Surrogate-model predictions

## hexagonal GaN, molybdenum on the gallium site neighboring hafnium on the gallium site
ML-HSE results
binding energy (neutral defects, positive if bound): 0.34 eV

## wurtzite AlN in P6₃mc, scandium on the aluminum site neighboring calcium on the aluminum site
ML-estimated HSE results
binding energy (Fermi level at the conduction band minimum, positive if bound): -0.04 eV